Surrogate-model predictions for possibly hypothetical materials:

compound  symmetry  theory  result
BaIn4Ga2Bi6  P1  ML-r2SCAN meta-GGA  Poisson ratio 0.34
barium platinum aluminum phosphide BaPt<sub>2</sub>AlP  P2<sub>1</sub>/m, monoclinic  ML-r2SCAN meta-GGA  interband ε2 (1 eV) 22